Rough figures, taken from calculations and perturbed at random

Li$_{i}$-Al$_{Hf}$ in baddeleyite-type HfO$_2$ was studied in approximate HSE06, where its charge-state transition level (+1/0) referenced to the VBM equals 0.7 eV. Within approximate HSE06, Si$_{Zr}$-Al$_{Zr}$ in monoclinic ZrO$_2$ (space group P2$_1$/c, monoclinic) (remark: the host may rearrange around Al_Zr–Si_Zr(+1); the host may rearrange around Al_Zr–Si_Zr(+2)) is found to have a charge-state transition level (+2/+1) referenced to the VBM of 0.25 eV. Within approximate HSE06, Zr$_{Al}$-Zn$_{Al}$ in wurtzite AlN (remark: at or just beyond a band edge in HSE06) is found to have a charge-state transition level (-1/-2) referenced to the VBM of 5.74 eV. Within approximate HSE06, Be on Si's site next to Mg on Si's site in 4H-SiC (space group P63mc) (remark: Be_Si–Mg_Si(-4) may not be converged) is found to have a charge-state transition level (-3/-4) referenced to the VBM of 2.76 eV.